Machine-learning estimates, not calculations

## HfO₂ (hafnium dioxide) (space group P2₁/c, monoclinic), vanadium hopping between interstitial positions, monoclinic, 3+ charge state
ML-estimated r2SCAN results
migration barrier: 2.62 eV

## wurtzite GaN, nearest-neighbour configuration of one C atom in place of a host N atom and W occupying one Ga site
ML-HSE06 results
binding energy of the neutral pair: 3.16 eV

## zinc-blende GaP (space group F-43m), Fe on Ga's site next to La on Ga's site
ML-HSE06 results
binding energy (positive if they attract) (Fe_Ga(0) + La_Ga(0) + h⁺ → Fe_Ga–La_Ga(+1)): 0.2 eV

## zinc-blende ZnTe, single Te vacancy adjacent to a single Te vacancy
ML-estimated HSE06 results
neutral-state association energy: 0.41 eV

## In2O3 (space group Ia-3), Pd(i)(+4), bixbyite
surrogate r2SCAN results
diffusion barrier: 1.56 eV

## C (space group Fd-3m), N_C-O_C complex
ML-estimated HSE06 results
binding energy of the 0 complex: 3.74 eV

## β-Si3N4, Al_Si-Ga_Si pair
ML-estimated HSE06 results
binding energy of the -2 complex: -0.74 eV

## WS2 (space group P63/mmc), interstitial hafnium diffusion, bulk 2H, charge 0
ML-predicted r2SCAN results
migration barrier: 1.6 eV

## diamond cubic Si, Pd_Si substitutional defect paired with a single C atom replacing Si at nearest-neighbour distance
estimated HSE06 results
stabilization energy of the pair in C_Si(0) + Pd_Si(0) → C_Si–Pd_Si(0): 0.62 eV

## TiO2, Ca_Ti–V_Ti pair in charge state -6, anatase
ML-predicted HSE06 results
diffusion barrier: 2.14 eV

## 4H-SiC, nearest-neighbor pair of a Sn atom occupying a C site and Ga at a Si site
ML-estimated HSE06 results
stabilization energy of the pair in Ga_Si(-1) + Sn_C(+1) → Ga_Si–Sn_C(0): 0.8 eV

## rhombohedral LaAlO3, Sr_Al-Be_i pair
ML-HSE06 results
binding energy (positive if they attract) (Sr_Al(+1) + Be_i(+2) → Sr_Al–Be_i(+3)): 0.1 eV

## bixbyite Y2O3, P substituting for O next to an Y vacancy
estimated HSE06 results
remark: shallow levels aren't counted
E(-3/-4) − E_VBM: 4.13 eV

## zinc-blende GaAs, nearest-neighbour configuration of a single Si atom replacing As and In on the Ga sublattice
ML-HSE06 results
complex binding energy with E_F at mid-gap: -0.04 eV

## ZrO2 (space group P42/nmc), migration of interstitial Ru, tetragonal, charge +1
ML-predicted r2SCAN results
long-range migration barrier: 2.13 eV

## zinc-blende InP, Sr occupying one In site and the Ga-on-In substitution on neighbouring sites
ML-HSE06 results
reaction energy gain for Ga_In(0) + Sr_In(+1) → Ga_In–Sr_In(+1): 0.22 eV